Surrogate-model predictions

ML-estimated r²SCAN+rVV10 run on NbTe4(100) (P4/mcc) grown on TbAsO4(100) (I4_1/amd) (remark: this method failed a lab check: work of separation) finished: ideal work of separation = 0.42 J/m2
ML-estimated r²SCAN+rVV10 run on Mo(110) (Im-3m) grown on IrO2(110) (P4_2/mnm) finished: ideal work of separation = 4.37 J/m2
ML-estimated r²SCAN+rVV10 run on CoPt(001) (P4/mmm) grown on LaSeF(10-10) (P6_3/mmc) (remark: this method failed a lab check: work of separation) finished: ideal work of separation = 0.57 J/m2
ML-estimated r²SCAN+rVV10 run on IrO2(101) (P4_2/mnm) grown on Hf(0001) (P6_3/mmc) finished: ideal work of separation = 6.47 J/m2